Formula; System; Method; Heat of solution from its element [eV]
fcc palladium; isolated Ga solute atom; ML-r2SCAN; -2.02